Machine-learning estimates, not calculations

film of marcasite-type NiSb₂(010) on CrB-type TaB(010) | ML-r2SCAN+rVV10 | ideal work of separation (W_sep) 3.12 J/m2
film of body-centered cubic Nb(110) on tetragonal SrWO₄(101) | ML-r2SCAN+rVV10 (remark: this method failed a lab check: work of separation) | ideal work of separation (W_sep) 0.98 J/m2